Note: every value here is a machine-learned estimate of the named method's result; none was calculated or measured. Some random noise has been added.

The ML-predicted r2SCAN functional places the work of adhesion (energy per area to part the interface into relaxed surfaces, leaving the impurity where the energy is lower) for Ir (111) in contact with RuO2 (101) across an interface containing 10.3 Al atoms per square nanometre (remark: not checked against measurements) at about 3.6 J m⁻².
Method: ML-predicted r2SCAN+rVV10; property: work of separation (relaxed, with the impurity staying on whichever surface gives the lower energy); structure: the Ir (111)/OsB2 (210) interface with 1.4e15 H atoms per square centimetre (remark: this method has passed no lab check, and failed one on pairs that react); value: about 2.41 J m⁻².
The relaxed separation energy per unit area for CoAl (110)/WSi-ended W5Si3 (110) with S at a dose of 3.0e14 cm^-2 between film and substrate (remark: not checked against measurements), according to ML-predicted r2SCAN, is about 2.41 J m⁻².
For the association energy (neutral pair from neutral constituents, positive means attraction) for the C interstitial next to Na on a lattice site in Ge, the ML-predicted HSE06 value is about 2.69 eV.
At the ML-predicted HSE06 level, the pair binding energy (positive means attraction) for neutral pair from neutral constituents for the Ni–Fe complex (Ni$_{\mathrm{i}}$–Fe$_{\mathrm{Si}}$) in diamond cubic Si (Fd-3m, #227) is about 1.15 eV.
